{"formula": "Ho7LaO32Sb8", "sg": "No. 8", "xc": "ML-r2SCAN and PBEsol+U", "high-frequency relative permittivity": 4.3}
{"formula": "amorphous Ga37In11S52", "xc": "ML-r2SCAN+rVV10", "remark": "a learned potential made the glass", "formation energy E_f [eV atom⁻¹]": -0.7}
{"formula": "O8PoTh3", "sg": "No. 8", "xc": "ML-r²SCAN", "ion-clamped dielectric constant (r²SCAN)": 4.9}
{"formula": "cubic VH2(110) on a cubic Rb2S(110) substrate, lattice match 3", "xc": "ML-r2SCAN+rVV10 with HSE06 band edges", "remark": "this method failed a lab check", "Ec − EF at the interface [eV]": 0.5}
{"formula": "GaS3Sr", "sg": "No. 61", "xc": "ML-GW (G0W0@r2SCAN)", "estimated electronic band gap [eV]": 3.8}
{"formula": "Ga6Ge2O19Si3", "sg": "No. 36", "case": "single O ↔ Ga site swap, charge: 0", "xc": "ML-r²SCAN", "energy cost of swapping two nearby atoms [eV]": 8.6}
{"formula": "orthorhombic Li3PO4(101)/monoclinic SnNb2O6(100) interface", "xc": "ML-r2SCAN+rVV10 with HSE06 band edges", "valence band offset ΔEv (positive if lower in SnNb2O6) [eV]": -2.4}
{"formula": "Sr6Pd5O15", "sg": "C2", "case": "interstitial H", "xc": "ML-DD-RSH-CAM", "remark": "further charges may be stable", "donor level (0/+1) above Ev [eV]": 2.1}
{"formula": "AuPS4", "sg": "No. 2", "case": "neutral V_S, S-rich growth conditions", "xc": "ML-r²SCAN", "defect formation energy [eV]": 1.1}
{"formula": "BL MnTeSe4", "xc": "ML-r2SCAN+rVV10", "remark": "this method failed a lab check", "separation work [J/m^2]": 0.34}
{"formula": "ZrSiTe contact to 1L-Bi2Se3", "xc": "ML-r2SCAN+rVV10", "unrelaxed work of separation W_sep [J/m^2]": 0.3}
{"formula": "CuSn", "sg": "No. 221", "case": "(110) surface", "xc": "ML-RPBE", "DFT-RPBE CO adsorption energy [eV]": -0.3}
{"formula": "ZrCrAs2", "sg": "P-3m1", "case": "(01-11) surface", "xc": "ML-r²SCAN", "work function φ [eV]": 4.0}
{"formula": "LaScO3–YSc0.25In0.75O3 heterointerface, pseudomorphic on Ba0.5Pb0.5TiO3(001)", "xc": "an ML model of a dielectric-dependent hybrid + SOC", "remark": "this method failed a lab check", "valence band offset ΔEv (positive if lower in YSc0.25In0.75O3) [eV]": 0.0}
{"formula": "HfNa3O6Ru", "sg": "No. 167", "case": "(10-11) surface, from the bulk band edges", "xc": "ML-HSE06", "ionisation energy [eV]": 5.8}
{"formula": "amorphous Co₆₇Bi₁₂La₉B₁₂", "xc": "ML-r²SCAN", "remark": "a learned potential made the glass", "formation energy E_f [eV atom⁻¹]": 0.1}
{"formula": "Dy6S8Sc", "sg": "No. 225", "xc": "ML-r²SCAN", "plasma energy ħω_p (r2SCAN) [eV]": 4.5}
{"formula": "NaCd4As2P", "sg": "P2/m", "xc": "ML-HSE06 with spin-orbit coupling where it matters", "effective mass of electrons [m_e]": 0.09}
{"formula": "C3ScTa2", "sg": "No. 71", "xc": "ML-r²SCAN", "mean linear CTE at 300 K [10⁻⁶/K]": 6}
{"formula": "Cs3Cu3La10S22", "sg": "No. 13", "xc": "ML-r²SCAN", "direction-averaged phonon thermal conductivity of the isotopically pure crystal at 300 K from the Boltzmann transport equation with r2SCAN [W/m-K]": 1.1}
{"formula": "Cs2Mo2O7", "sg": "C2/c", "xc": "ML-r²SCAN", "estimated electronic band gap [eV]": 4.5}
{"formula": "Ba2O6PdTh", "sg": "No. 225", "xc": "ML-r²SCAN", "εs": 23}
{"formula": "Hf3Ni2O8", "sg": "No. 12", "xc": "ML-r²SCAN", "ion-clamped dielectric constant (r²SCAN)": 4.4}
{"formula": "Bi(0001) contact to 1L-GaTe", "xc": "ML-r2SCAN+rVV10 with HSE06 band edges", "remark": "this method failed a lab check", "Ec − EF at the interface [eV]": 0.4}
{"formula": "N10Nb8OsTc2", "sg": "No. 42", "xc": "ML-PBEsol", "estimated electronic band gap [eV]": 0.0}
{"formula": "Sr2AlTaO6", "sg": "I4/m", "case": "neutral O vacancy, O-rich", "xc": "ML-r²SCAN", "defect formation energy [eV]": 7.1}
{"formula": "Ac2AsHO2", "sg": "No. 8", "xc": "ML-r2SCAN+D4", "compression modulus [GPa]": 73}
{"formula": "Na2LuWO4(PO4)", "sg": "Ibca", "case": "at 300 K", "xc": "ML-r²SCAN", "κ_lat without phonon-isotope scattering [W/m-K]": 1.3}
{"formula": "B2Fe4NiPt", "sg": "No. 115", "xc": "ML-r²SCAN", "compression modulus [GPa]": 214}
{"formula": "As2BaFe8Mn3Sn3", "sg": "No. 123", "xc": "ML-r²SCAN", "heat of formation [eV atom⁻¹]": -0.1}
{"formula": "ZrCo2 in contact with ZnO(10-10)", "xc": "ML-r²SCAN", "interfacial energy per unit area (γ_int) [J/m^2]": -1.1}
{"formula": "La4PZn5", "sg": "No. 2", "xc": "ML-r²SCAN", "remark": "without LO-TO splitting", "highest Γ-point phonon frequency [1/cm]": 229}